Estimates, from a fitted model

# ML-estimated band gap E_g [electron-volts]; ML-estimated Young's modulus [GPa]
Br₁₈Co₃K₆Tb₂ | 2.84 22.7
Ba3Ta4Dy2S16 | 1.54 70
Li₂Pt₀.₉₅Ni₀.₀₅TeO₆ | 2.53 143
AgNb₂S₁₂Sr₃ | 1.79 49.6
FeCs2SnS4 | 1.73 27.0
LaLiSe₄Sn [#40] | 1.88 44.9
ClInTe | 2.37 26.3
Zn₀.₈₄Cd₀.₁₆O | 2.82 103
Ca2.91Er1.09Bi3 [I-43d] | 0.26 64
GaInI4 | 2.57 17.2
CuGa₀.₄In₀.₆Te₂ | 1.12 57
Ba₇Ge₃K₆O₂₁Ta₂ | 4.38 80
AlGaHo₄S₉ | 2.85 87
Al0.03Ga0.97N | 3.40 280
Rh2Se3 [R-3c] | 0.54 144
BaV2Sb2O11 | 2.38 89
Cs₀.₀₂Li₁.₉₈HfTeO₆ | 4.07 212
O₀.₇Tc₀.₃ | 0.32 214
ScAsO4 | 5.57 196
ZnSe₀.₂₆S₀.₇₄ | 3.23 86
Ba₂.₂₅Sr₀.₇₅SnO | 0.50 65
AgCdSe₃Y | 1.87 53
GaMg₂Se₅Y | 2.34 62
V3Fe2BO12 | 2.17 101
BiFe₂GdS₆ | 0.68 69
Ba2Sr2B4O10 | 5.45 69
CaK₂O₆Se₂ [#166] | 5.23 53
Hg₄MnSe₅ | 0.74 38.8
Lu₀.₉Eu₀.₁VO₄ | 3.72 141
Sn₀.₇₄Ge₀.₂₆S | 1.28 47.1
O₈SbV₂Y | 1.91 147
Bi₂O₉SeSr₃ | 2.83 83